Machine-learning estimates, not calculations

hexagonal Hf5Ge3(0001) on hexagonal Sc5Si3(0001) by estimated r²SCAN+rVV10 -> work of separation 3.5 J/m²
I41/amd TbVO4(110) on Fm-3m AgCl(110) by estimated r²SCAN+rVV10 -> work of separation 0.6 J/m²
orthorhombic Mo2C(101) on trigonal ZrTe2(0001) by estimated r²SCAN+rVV10 -> work of separation 1.7 J/m²
Fm-3m HfC(100) on I41/a CaMoO4(101) by estimated r²SCAN+rVV10 (remark: this method failed a lab check: work of separation) -> work of separation 0.9 J/m²
cubic YZn(100) on rhombohedral CsICl2(10-11) by estimated r²SCAN+rVV10 (remark: this method failed a lab check: work of separation) -> work of separation 2.6 J/m²
tetragonal Sn(100) on hexagonal BaNiO3(10-10) by estimated r²SCAN+rVV10 (remark: this method failed a lab check: work of separation) -> work of separation 0.8 J/m²
cubic ZnSe(110) on cubic CsCl(100) by estimated r²SCAN+rVV10 -> work of separation 0.5 J/m²
hexagonal BaAg5(11-21) on orthorhombic Nb2B3(010) by estimated r²SCAN+rVV10 -> work of separation 2.4 J/m²